Estimated by a model fitted to DFT

Within ML-predicted r2SCAN+rVV10, Immm RbO (001) deposited on Fm-3m CoO (100) is found to have an interfacial work of separation of 0.31 J m-2.
Within ML-predicted r2SCAN+rVV10, Pm-3m SrHg(100) on Pnma Sb2S3(101) (remark: this method failed a lab check: work of separation) is found to have an interfacial work of separation of 1.76 J m-2.
Within ML-predicted r2SCAN+rVV10, R-3m NaInS2 (10-14) deposited on Fm-3m Rb2O (110) is found to have an interfacial work of separation of 0.79 J m-2.
Within ML-predicted r2SCAN+rVV10, P4/mmm Sr2Nb5O9 (001) deposited on Pn-3m Ag2O (100) (remark: this method failed a lab check: work of separation) is found to have an interfacial work of separation of 2.56 J m-2.
P4/mmm CoPt(001) on Pm-3m YbIn(100) was studied in ML-predicted r2SCAN+rVV10, where its interfacial work of separation equals 3.65 J m-2.
Pnnm CuSe2 (010) deposited on P6/mmm CoSn (0001) was studied in ML-predicted r2SCAN+rVV10, where its interfacial work of separation equals 2.11 J m-2.
Im-3m Na(110) on Pm-3n W(110) was studied in ML-predicted r2SCAN+rVV10, where its interfacial work of separation equals 1.51 J m-2.
Within ML-predicted r2SCAN+rVV10, Co (0001)/Ti-terminated Ti2SnC (0001) (remark: this method has passed no lab check, and failed one on pairs that react) is found to have an interfacial work of separation of 4.88 J m-2.
Fm-3m Pt (100) deposited on Ibam SiSe2 (110) was studied in ML-predicted r2SCAN+rVV10 (remark: this method failed a lab check: work of separation), where its interfacial work of separation equals 1.17 J m-2.
Fm-3m LuS (100) deposited on R-3m BaSiF6 (11-20) was studied in ML-predicted r2SCAN+rVV10 (remark: this method failed a lab check: work of separation), where its interfacial work of separation equals 0.58 J m-2.
Within ML-predicted r2SCAN+rVV10, I4/mmm MoSi2(101) on P-1 HfZrO4(001) [baddeleyite (001)] (remark: this method failed a lab check: work of separation) is found to have an interfacial work of separation of 1.4 J m-2.
Ga (010)/Ta-terminated Ta2AlC (0001) was studied in ML-predicted r2SCAN+rVV10 (remark: this method has passed no lab check, and failed one on pairs that react), where its interfacial work of separation equals 3.82 J m-2.
Hf (0001)/HfC (110) was studied in ML-predicted r2SCAN+rVV10 (remark: this method has passed no lab check, and failed one on pairs that react), where its interfacial work of separation equals 4.74 J m-2.
P6_3/mmc MgMoN2 (10-12) deposited on P-42_1m BaTe3 (001) was studied in ML-predicted r2SCAN+rVV10, where its interfacial work of separation equals 0.98 J m-2.
Within ML-predicted r2SCAN+rVV10, Fm-3m Co2FeAl(111) on P63/mmc CaIn2P2(0001) (remark: this method failed a lab check: work of separation) is found to have an interfacial work of separation of 3.45 J m-2.
R-3 MgTiO3 (10-14) deposited on Immm RbO (001) was studied in ML-predicted r2SCAN+rVV10, where its interfacial work of separation equals 0.36 J m-2.